Machine-learning estimates, not calculations

[estimated HSE06 hybrid DFT] diamond-cubic Ge [Fd3̄m, No. 227], substitutional Zn next to substitutional Sr (Zn_Ge–Sr_Ge) (remark: shallow levels aren't counted): (0/+) level relative to the valence band maximum = 0.02 eV
[surrogate HSE06 hybrid DFT] Cu₂O [Pn3̄m, No. 224], La replacing Cu next to Ca replacing Cu (La_Cu–Ca_Cu) (remark: shallow levels aren't counted): (2+/3+) level relative to the valence band maximum = 0.8 eV
[ML-estimated HSE06 hybrid DFT] monoclinic HfO₂ [P2₁/c, No. 14], Ta replacing Hf next to P replacing Hf (Ta_Hf–P_Hf) (remark: shallow levels aren't counted): (3−/2−) level relative to the valence band maximum = 5.12 eV
[ML-HSE06 hybrid DFT] 4H-SiC, P replacing Si next to Cu replacing C (P_Si–Cu_C) (remark: shallow levels aren't counted): (−/0) level relative to the valence band maximum = 1.63 eV
[ML-predicted HSE06 hybrid DFT] wurtzite GaN [P63mc], Hf on Ga's site next to interstitial vanadium (V, which isn't a vacancy) (remark: shallow levels aren't counted): (3+/4+) level relative to the valence band maximum = 0.73 eV
[ML-estimated HSE06 hybrid DFT] sinoite (Si₂N₂O), Zn replacing Si next to a N-on-O antisite defect (Zn_Si–N_O) (remark: shallow levels aren't counted): (0/+) level relative to the valence band maximum = 1.17 eV
[surrogate HSE06 hybrid DFT] rutile GeO₂ [P4₂/mnm, No. 136], Si replacing Ge next to Mn replacing Ge (Si_Ge–Mn_Ge) (remark: shallow levels aren't counted): (0/+) level relative to the valence band maximum = 1.24 eV
[surrogate HSE06 hybrid DFT] diamond cubic Si [Fd-3m], vacancy of Si next to interstitial Na (remark: shallow levels aren't counted): (0/+) level relative to the valence band maximum = 0.23 eV
[ML-HSE06 hybrid DFT] sphalerite (ZnS), interstitial Fe next to O replacing S (Feᵢ–O_S) (remark: shallow levels aren't counted): (0/+) level relative to the valence band maximum = 2.14 eV
[ML-estimated HSE06 hybrid DFT] cubic CaF₂, vacant F site next to Be replacing Ca (Va_F–Be_Ca) (remark: shallow levels aren't counted): (0/+) level relative to the valence band maximum = 7.62 eV
[estimated HSE06 hybrid DFT] ZrSiO4 [I41/amd], Fe on Zr's site next to a vacancy of Zr (remark: shallow levels aren't counted): (5−/4−) level relative to the valence band maximum = 2.8 eV
[estimated HSE06 hybrid DFT] alpha-quartz SiO2 [P3221], Li on Si's site next to Re on Si's site (remark: shallow levels aren't counted): (3−/2−) level relative to the valence band maximum = 6.95 eV
[ML-HSE06 hybrid DFT] hexagonal La₂O₃ [P3̄m1, No. 164], interstitial Na next to B replacing La (Naᵢ–B_La) (remark: shallow levels aren't counted): (2+/3+) level relative to the valence band maximum = 0.33 eV
[surrogate HSE06 hybrid DFT] sapphire (Al₂O₃), interstitial Cl next to Te replacing O (Clᵢ–Te_O) (remark: shallow levels aren't counted): (3+/4+) level relative to the valence band maximum = 0.23 eV
[ML-predicted HSE06 hybrid DFT] hexagonal BN, interstitial Cl next to interstitial Be (Clᵢ–Beᵢ) (remark: shallow levels aren't counted): (−/+) level relative to the valence band maximum = 4.58 eV
[ML-predicted HSE06 hybrid DFT] HfZrO₄ [Pc, No. 7], Te replacing O next to Ca replacing Hf (Te_O–Ca_Hf), ordered alloy (remark: shallow levels aren't counted): (2−/0) level relative to the valence band maximum = 2.47 eV
[ML-HSE06 hybrid DFT] C [Fd3̄m, No. 227], interstitial Mn next to substitutional S (Mnᵢ–S_C) (remark: shallow levels aren't counted): (3+/4+) level relative to the valence band maximum = 0.16 eV
[estimated HSE06 hybrid DFT] monoclinic ZrO2 [P21/c], Li on Zr's site next to Mg on Zr's site (remark: shallow levels aren't counted): (5−/3−) level relative to the valence band maximum = 2.37 eV
[surrogate HSE06 hybrid DFT] rutile TiO2 [P42/mnm], As on O's site next to interstitial Cu (remark: shallow levels aren't counted): (2+/4+) level relative to the valence band maximum = 1.77 eV
[ML-HSE06 hybrid DFT] β-Si₃N₄, Y replacing Si next to C replacing N (Y_Si–C_N) (remark: shallow levels aren't counted): (+/2+) level relative to the valence band maximum = 0.47 eV
[ML-estimated HSE06 hybrid DFT] β-Ga2O3 [C2/m], Mo on Ga's site next to interstitial Ga (remark: shallow levels aren't counted): (3+/4+) level relative to the valence band maximum = 1.75 eV
[estimated HSE06 hybrid DFT] InGaZnO₄ [P2/m, No. 10], interstitial H next to Be replacing In (Hᵢ–Be_In), ordered alloy (remark: shallow levels aren't counted): (+/2+) level relative to the valence band maximum = 0.04 eV
[ML-HSE06 hybrid DFT] wurtzite AlN, Hf replacing Al next to Fe replacing Al (Hf_Al–Fe_Al) (remark: shallow levels aren't counted): (−/0) level relative to the valence band maximum = 5.11 eV
[estimated HSE06 hybrid DFT] cubic Y2O3 [Ia-3], Al on Y's site next to Te on O's site (remark: shallow levels aren't counted): (−/0) level relative to the valence band maximum = 5.39 eV
[ML-predicted HSE06 hybrid DFT] zinc-blende CdTe [F4̄3m, No. 216], Sn replacing Cd next to Mg replacing Cd (Sn_Cd–Mg_Cd) (remark: shallow levels aren't counted): (0/2+) level relative to the valence band maximum = 0.9 eV
[estimated HSE06 hybrid DFT] B4 ZnO, Zn self-interstitial next to interstitial H (Znᵢ–Hᵢ) (remark: shallow levels aren't counted): (+/3+) level relative to the valence band maximum = 2.21 eV
[ML-predicted HSE06 hybrid DFT] rutile SnO2 [P42/mnm], S on O's site next to interstitial Cl (remark: shallow levels aren't counted): (+/3+) level relative to the valence band maximum = 1.04 eV
[estimated HSE06 hybrid DFT] bixbyite Sc₂O₃, interstitial Cr next to Hf replacing Sc (Crᵢ–Hf_Sc) (remark: shallow levels aren't counted): (0/+) level relative to the valence band maximum = 4.89 eV
[surrogate HSE06 hybrid DFT] cubic In₂O₃, W replacing In next to I replacing O (W_In–I_O) (remark: shallow levels aren't counted): (2+/3+) level relative to the valence band maximum = 2.25 eV
[ML-estimated HSE06 hybrid DFT] zinc-blende SiGe, Nb replacing Si next to C replacing Si (Nb_Si–C_Si), ordered alloy (remark: shallow levels aren't counted): (−/0) level relative to the valence band maximum = 0.97 eV
[surrogate HSE06 hybrid DFT] alpha-BeO, interstitial Cl next to Sc replacing Be (Clᵢ–Sc_Be) (remark: shallow levels aren't counted): (0/+) level relative to the valence band maximum = 4.66 eV
[ML-predicted HSE06 hybrid DFT] HfSiO₄ [I4₁/amd, No. 141], interstitial N next to Ta replacing Hf (Nᵢ–Ta_Hf) (remark: shallow levels aren't counted): (−/0) level relative to the valence band maximum = 4.3 eV